ordered In<sub>0.5</sub>Ga<sub>0.5</sub>PS<sub>4</sub> (space group P222); ML-r2SCAN+rVV10; mean electron mass 3.6 electron masses
film of Ga (010) on Al-terminated LiAlO<sub>2</sub> (101); ML-r2SCAN+rVV10 with HSE06 band edges; electron barrier 2.86 eV
ZnS (space group P6<sub>3</sub>mc), Zn-site Y; ML-DD-RSH-CAM (remark: further charges may be stable); transition level above valence band (0/-1) 4.12 eV
Al<sub>2</sub>Nb<sub>6</sub>O<sub>11</sub> (space group P-3m1); ML-r²SCAN (remark: without LO-TO splitting); top optical phonon 789 cm⁻¹